These calculated values have been blurred a little, so none is exact

[approximate HSE06] 4H-SiC, 1NN complex of a single B atom replacing Si with a vacancy left by a missing Si atom (remark: B_Si–v_Si can rearrange into a lower defect; v_Si can rearrange into a lower defect): energy gain upon B_Si(-1) + v_Si(-2) → B_Si–v_Si(-3) = -0.02 eV
[approximate HSE06] monoclinic HfO2, In occupying one Hf site and the N-on-O substitution on neighbouring sites: thermodynamic charge transition level (+4/+3) from the valence band = 0.65 eV
[approximate HSE06] alpha-Al2O3, La_Al-Cu_i complex (remark: La_Al–Cu_i(+2) is lower with its parts further apart): thermodynamic +2/+1 level above the valence band = 2.7 eV
[approximate HSE06] α-quartz SiO2, Mg on Si's site next to a vacancy of O: position of the -1/-2 level above the VBM = 5.5 eV